Formula, Theory, Remark, n-SBH [eV]
Fm-3m Co2MnSi(110) on P-3m1 Ba3MgNb2O9(11-20), ML-r²SCAN+rVV10 with HSE06 band edges, this method failed a lab check, 0.42
hexagonal TaSi2(0001)/cubic AlP(110), ML-r²SCAN+rVV10 with HSE06 band edges, this method failed a lab check, 0.75
P6/mmm BaAg5(11-21) on I4/mcm BaTe2(112), ML-r²SCAN+rVV10 with HSE06 band edges, this method failed a lab check, 0.53
"rhombohedral Bi3Se4(0001)/double perovskite Ca3WO6(001), fit 3", ML-r²SCAN+rVV10 with HSE06 band edges, this method failed a lab check, 1.83
tetragonal FePt(001)/tetragonal Zr3GeO8(101), ML-r²SCAN+rVV10 with HSE06 band edges, this method failed a lab check, 1.51
body-centered tetragonal In(001)/orthorhombic Te2SO7(110), ML-r²SCAN+rVV10 with HSE06 band edges, this method failed a lab check, 2.02
Fm-3m NbN(100) on Fd-3m La2Zr2O7(110), ML-r²SCAN+rVV10 with HSE06 band edges, this method failed a lab check, 1.37
cubic TaN(100)/orthorhombic GeAsSe(001), ML-r²SCAN+rVV10 with HSE06 band edges, this method failed a lab check, 0.93
cementite-type Cr3C(010)/rhombohedral LaAlO3(10-14), ML-r²SCAN+rVV10 with HSE06 band edges, this method failed a lab check, 1.07
β-Mo2N(001)/tetragonal NiSi3P4(101), ML-r²SCAN+rVV10 with HSE06 band edges, this method failed a lab check, 0.61
tetragonal CuAl2(110)/tetragonal HfS2(100), ML-r²SCAN+rVV10 with HSE06 band edges, this method failed a lab check, 0.18
bcc W(110)/monoclinic BiSe2(10-1), ML-r²SCAN+rVV10 with HSE06 band edges, this method failed a lab check, 0.52
fcc Ac(110)/tetragonal BaSrTi2O6(100) [perovskite (110)], ML-r²SCAN+rVV10 with HSE06 band edges, this method failed a lab check, 0.08
"hexagonal Mg(0001)/rhombohedral Sr3P2O8(01-12), fit 2", ML-r²SCAN+rVV10 with HSE06 band edges, this method failed a lab check, 2.36
fluorite-type PtIn2(111)/orthorhombic Ta3N5(001), ML-r²SCAN+rVV10 with HSE06 band edges, this method failed a lab check, 0.53
tetragonal TiAl3(112)/hexagonal Hf2N2S(0001), ML-r²SCAN+rVV10 with HSE06 band edges, this method failed a lab check, -0.04
C15 YPt2(111)/antifluorite Na2O(111), ML-r²SCAN+rVV10 with HSE06 band edges, this method failed a lab check, 0.37
orthorhombic Ni3B(001)/cubic CaO(100), ML-r²SCAN+rVV10 with HSE06 band edges, this method failed a lab check, 2.16
delafossite PtCoO2(01-12)/tetragonal InGaSb2(100) [zincblende (110)], ML-r²SCAN+rVV10 with HSE06 band edges, this method failed a lab check, -0.08
trigonal Sc2C(01-11)/trigonal BaMg2As2(0001), ML-r²SCAN+rVV10 with HSE06 band edges, this method failed a lab check, 0.14
hexagonal AuSn(0001)/cubic RuSi(100), ML-r²SCAN+rVV10 with HSE06 band edges, this method failed a lab check, 0.40
Pm-3m YAg(111) on Fm-3m CaO(100), ML-r²SCAN+rVV10 with HSE06 band edges, this method failed a lab check, 1.08
fcc Au(100)/tetragonal InGaAs2(001) [zincblende (100)], ML-r²SCAN+rVV10 with HSE06 band edges, this method failed a lab check, 0.22
cubic HoTe(100)/half-Heusler YNiSb(110), ML-r²SCAN+rVV10 with HSE06 band edges, this method failed a lab check; 4f levels left out, 0.20
cubic Fe(110)/orthorhombic Tl2BeF4(001), ML-r²SCAN+rVV10 with HSE06 band edges, this method failed a lab check, 1.94
P63/mmc Be(0001) on F-43m InP(110), ML-r²SCAN+rVV10 with HSE06 band edges, this method failed a lab check, 0.04
"fcc Pt(100)/tetragonal TeO2(100), fit 3", ML-r²SCAN+rVV10 with HSE06 band edges, this method failed a lab check, 2.24
hexagonal YGa2(10-11)/orthorhombic MoO3(100), ML-r²SCAN+rVV10 with HSE06 band edges, this method failed a lab check, 0.21
cubic Co2MnSi(111)/hexagonal BN(0001), ML-r²SCAN+rVV10 with HSE06 band edges, this method failed a lab check, 1.84
hexagonal Pm(0001)/wolframite InNbO4(010), ML-r²SCAN+rVV10 with HSE06 band edges, this method failed a lab check; 4f levels left out, 0.65
L12 NbIr3(110)/tetragonal SnO2(100), ML-r²SCAN+rVV10 with HSE06 band edges, this method failed a lab check, -0.08
P-6m2 NbN(10-10) on P-3m1 Mg3Sb2(0001), ML-r²SCAN+rVV10 with HSE06 band edges, this method failed a lab check, 0.74